Estimated by a model fitted to DFT

- wurtzite AlN, As_N-V_N complex: estimated HSE06 (remark: shallow levels aren't counted) E_C − ε(+2/+1) 4.51 eV